ML-r2SCAN+rVV10 predicts that Ca3SnO(110) (Pm-3m) on top of Ag2ZnSiO4(010) (Pc) (remark: this method failed a lab check) has a work of separation (WoS) of 2.2 J/m^2. ML-r2SCAN+rVV10 gives CsF(100) (Fm-3m) on top of AlInN2(100) (Pmc21) [wurtzite (11-20)] (remark: this method failed a lab check) a work of separation (WoS) of 1.2 J/m^2. ML-r2SCAN+rVV10 gives C(0001) (P63/mmc) on top of P2S9(110) (C2/c) (remark: this method failed a lab check) a work of separation (WoS) of 0.2 J/m^2. ML-r2SCAN+rVV10 predicts that YGe(010) (Cmcm) on top of InN(10-10) (P63mc) (remark: this method failed a lab check) has a work of separation (WoS) of 2.2 J/m^2. ML-r2SCAN+rVV10 gives Fd-3m ZrMo2(100) on P4/nmm SrTiN2(001) (remark: this method failed a lab check) a work of separation (WoS) of 2.2 J/m^2. ML-r2SCAN+rVV10 gives GaN(11-20) (P63mc) on top of AlGaAs2(100) (P-4m2) [zincblende (110)] (remark: this method failed a lab check) a work of separation (WoS) of 1.3 J/m^2. ML-r2SCAN+rVV10 gives PdSi(101) (Pnma) on top of InGaAs2(100) (P-4m2) [zincblende (110)] (remark: this method failed a lab check) a work of separation (WoS) of 1.4 J/m^2. ML-r2SCAN+rVV10 gives F-43m ZnTe(100) on Pm-3m CuAu3(100) (remark: this method failed a lab check) a work of separation (WoS) of 1.7 J/m^2. ML-r2SCAN+rVV10 predicts that Co2MnSi(111) (Fm-3m) on top of SeO2(100) (P42/mbc) (remark: this method failed a lab check) has a work of separation (WoS) of 2.5 J/m^2. ML-r2SCAN+rVV10 gives P4/nmm AgLaOS(102) on Fm-3m CaS(100) (remark: this method failed a lab check) a work of separation (WoS) of 1.0 J/m^2. ML-r2SCAN+rVV10 gives P-3m1 Ti2O(0001) on Cmcm CaPtO3(011) (remark: this method failed a lab check) a work of separation (WoS) of 6.2 J/m^2. ML-r2SCAN+rVV10 gives Bi2SiO5(110) (Cmc21) on top of FeAs2(001) (Pnnm) (remark: this method failed a lab check) a work of separation (WoS) of 1.2 J/m^2.